Surrogate-model predictions

formula, functional, remark, result
cubic Cr(100) deposited on cubic Ag(111), surrogate r2SCAN+rVV10, -, work of interfacial separation 2.25 J/m^2
Pm-3m PdCu3(110) on Pnma ScAlO3(001), surrogate r2SCAN+rVV10, this method failed a lab check: work of separation, work of interfacial separation 1.57 J/m^2
monoclinic Cu₆Sn₅(001) deposited on hexagonal Cd(0001), surrogate r2SCAN+rVV10, -, work of interfacial separation 1.37 J/m^2
Fm-3m Co2MnSi(110) on F-43m InSb(110), surrogate r2SCAN+rVV10, this method failed a lab check: work of separation, work of interfacial separation 1.79 J/m^2
hexagonal Co(101̄0) deposited on trigonal Zr₅Te₆(101̄0), surrogate r2SCAN+rVV10, -, work of interfacial separation 2.71 J/m^2
cubic LaP(100) deposited on tetragonal ZnF₂(100), surrogate r2SCAN+rVV10, -, work of interfacial separation 0.87 J/m^2
trigonal SiTe₂(101̄0) deposited on orthorhombic Ni₂Si(001), surrogate r2SCAN+rVV10, -, work of interfacial separation 1.85 J/m^2
cubic YB₆(110) deposited on monoclinic TaSe₃(001), surrogate r2SCAN+rVV10, -, work of interfacial separation 1.13 J/m^2
cubic ZnSe(110) deposited on hexagonal K₃Bi(101̄0), surrogate r2SCAN+rVV10, -, work of interfacial separation 0.55 J/m^2
Fm-3m DyH2(110) on Cmcm FeAl6(100), surrogate r2SCAN+rVV10, -, work of interfacial separation 1.74 J/m^2
cubic Ni₃Si(110) deposited on orthorhombic NiSi(001), surrogate r2SCAN+rVV10, -, work of interfacial separation 5.43 J/m^2
Pm-3m SrHg(110) on Pnma PtSi(101), surrogate r2SCAN+rVV10, -, work of interfacial separation 2.2 J/m^2
cubic ThGe(100) deposited on cubic BaZrO₃(100), surrogate r2SCAN+rVV10, this method failed a lab check: work of separation, work of interfacial separation 1.69 J/m^2
rhombohedral AlF₃(101̄4) deposited on cubic BeS(100), surrogate r2SCAN+rVV10, -, work of interfacial separation 0.97 J/m^2
orthorhombic LaYO₃(001) deposited on cubic Na₃OCl(110), surrogate r2SCAN+rVV10, -, work of interfacial separation 1.24 J/m^2
Zn(0001) coating on ZnF₂(110), surrogate r2SCAN+rVV10, this method failed a lab check: a work of adhesion's change between two substrates, work of separation (WoS) 0.5 J/m^2
cubic SrZrO₃(110) deposited on rhombohedral CuRhO₂(011̄2), surrogate r2SCAN+rVV10, -, work of interfacial separation 1.85 J/m^2
cubic Nb₃Au(110) deposited on hexagonal Ti(0001), surrogate r2SCAN+rVV10, -, work of interfacial separation 4.57 J/m^2
F-43m CdTe(100) on R-3 Y6WO12(01-12), surrogate r2SCAN+rVV10, -, work of interfacial separation 0.82 J/m^2
Immm K2PtS2(001) on Pnma BaBr2(100), surrogate r2SCAN+rVV10, -, work of interfacial separation 0.28 J/m^2
TaN(112̄0) [P6̄m2] deposited on rhombohedral InF₃(011̄2), surrogate r2SCAN+rVV10, this method failed a lab check: work of separation, work of interfacial separation 2.75 J/m^2
Fm-3m HfB12(111) on F-43m InAs(111)A, surrogate r2SCAN+rVV10, this method failed a lab check: work of separation, work of interfacial separation 2.02 J/m^2
cubic YAg(110) deposited on tetragonal Th₂N₂Te(101), surrogate r2SCAN+rVV10, this method failed a lab check: work of separation, work of interfacial separation 1.24 J/m^2
cubic Al(111) deposited on orthorhombic OsP₂(001), surrogate r2SCAN+rVV10, this method failed a lab check: work of separation, work of interfacial separation 2.9 J/m^2
tetragonal Cu₂CdSnS₄(001) deposited on tetragonal Cu₂WS₄(001), surrogate r2SCAN+rVV10, -, work of interfacial separation 0.41 J/m^2
cubic PrHg(100) deposited on orthorhombic GeSe(001), surrogate r2SCAN+rVV10, this method failed a lab check: work of separation, work of interfacial separation 2.66 J/m^2
cubic ZrN(100) deposited on tetragonal MoSi₂(110), surrogate r2SCAN+rVV10, -, work of interfacial separation 2.41 J/m^2
P6/mmm LaZn5(10-10) on P21/c Ca3WO6(010), surrogate r2SCAN+rVV10, this method failed a lab check: work of separation, work of interfacial separation 1.81 J/m^2
tetragonal Pt₃Ge(101) deposited on trigonal AlPO₄(0001), surrogate r2SCAN+rVV10, this method failed a lab check: work of separation, work of interfacial separation 1.33 J/m^2
orthorhombic ZrGe(001) deposited on hexagonal Mg(0001), surrogate r2SCAN+rVV10, -, work of interfacial separation 1.67 J/m^2
tetragonal Cr₅B₃(101) deposited on cubic ZnS(100), surrogate r2SCAN+rVV10, this method failed a lab check: work of separation, work of interfacial separation 2.7 J/m^2
hexagonal C(0001) deposited on hexagonal Ti₂AlN(0001), surrogate r2SCAN+rVV10, -, work of interfacial separation 2.11 J/m^2